Surrogate-model predictions

surrogate r2SCAN+rVV10 run on TaSb2 (20-1) (C2/m)/BaMoO4 (101) (I41/a) (remark: this method failed a lab check: work of separation) finished: ideal work of separation (W_sep) = 0.3 J m-2
surrogate r2SCAN+rVV10 run on ThOS (001) (P4/nmm)/LiOH (001) (P4/nmm) finished: ideal work of separation (W_sep) = 0.2 J m-2
surrogate r2SCAN+rVV10 run on TeO3 (01-12) (R-3c)/BeS (110) (F-43m) finished: ideal work of separation (W_sep) = 1.6 J m-2
surrogate r2SCAN+rVV10 run on Cd (0001) (P63/mmc)/WC (10-10) (P-6m2) finished: ideal work of separation (W_sep) = 1.4 J m-2
surrogate r2SCAN+rVV10 run on Pm-3m Ni3Si(111) on Cmcm NbB(001) finished: ideal work of separation (W_sep) = 4.4 J m-2
surrogate r2SCAN+rVV10 run on P4/mbm YB4(001) on P63/mmc Zr(10-10) finished: ideal work of separation (W_sep) = 5.7 J m-2
surrogate r2SCAN+rVV10 run on Zn2SnO4 (001) (Imma) [spinel (100)]/Cu2ZnGeTe4 (100) (I-4) finished: ideal work of separation (W_sep) = 0.5 J m-2
surrogate r2SCAN+rVV10 run on Al (100) (Fm-3m)/Cr3Si (100) (Pm-3n) finished: ideal work of separation (W_sep) = 3.5 J m-2
surrogate r2SCAN+rVV10 run on RbSmSe2 (0001) (R-3m)/SnTe (100) (Fm-3m) finished: ideal work of separation (W_sep) = 0.3 J m-2
surrogate r2SCAN+rVV10 run on Fm-3m Ca(111) on Fm-3m Ni(100) finished: ideal work of separation (W_sep) = 2.8 J m-2
surrogate r2SCAN+rVV10 run on Nb3Se4 (10-10) (P63/m)/Nb3Pt (100) (Pm-3n) finished: ideal work of separation (W_sep) = 2.2 J m-2
surrogate r2SCAN+rVV10 run on InSe (0001) (P-6m2)/Cu2O (111) (Pn-3m) finished: ideal work of separation (W_sep) = 0.6 J m-2